Estimated by a model fitted to DFT

CoSi2(110) [Fm-3m]/Lu(10-10) [P6_3/mmc] was studied in ML-estimated r2SCAN+rVV10, where its W_sep equals 3.66 J/m^2.
Within ML-estimated r2SCAN+rVV10, Pm-3m YZn(100) on Pna21 CdP2(100) (remark: this method failed a lab check: work of separation) is found to have a W_sep of 1.89 J/m^2.
NbN(100) [Fm-3m]/Ca4Al6O13(100) [I-43m] was studied in ML-estimated r2SCAN+rVV10 (remark: this method failed a lab check: work of separation), where its W_sep equals 1.84 J/m^2.
Fm-3m Co2MnSi(111) on P-6m2 TaN(10-10) was studied in ML-estimated r2SCAN+rVV10, where its W_sep equals 2.99 J/m^2.
Within ML-estimated r2SCAN+rVV10, FeCo(110) [Pm-3m]/PrPt2(111) [Fd-3m] is found to have a W_sep of 3.63 J/m^2.
NbP(001) [I4_1md]/NaHF2(11-20) [R-3m] was studied in ML-estimated r2SCAN+rVV10 (remark: this method failed a lab check: work of separation), where its W_sep equals 0.87 J/m^2.
Within ML-estimated r2SCAN+rVV10, CoPt(001) [P4/mmm]/ZrMo2(111) [Fd-3m] is found to have a W_sep of 5.31 J/m^2.
Within ML-estimated r2SCAN+rVV10, P6222 NbGe2(0001) on F-43m ScNiSb(110) (remark: this method failed a lab check: work of separation) is found to have a W_sep of 2.38 J/m^2.
Pb(100) [Fm-3m]/Nb5Se4(110) [I4/m] was studied in ML-estimated r2SCAN+rVV10, where its W_sep equals 0.85 J/m^2.
ZnSe2(100) [Pa-3]/SrTiN2(001) [P4/nmm] was studied in ML-estimated r2SCAN+rVV10, where its W_sep equals 0.65 J/m^2.
P63/mmc MoTe2(0001) on P63/mmc SrIn2P2(0001) was studied in ML-estimated r2SCAN+rVV10, where its W_sep equals 0.75 J/m^2.
Cs2PtCl6(110) [Fm-3m]/BaSnO3(110) [Pm-3m] was studied in ML-estimated r2SCAN+rVV10, where its W_sep equals 0.32 J/m^2.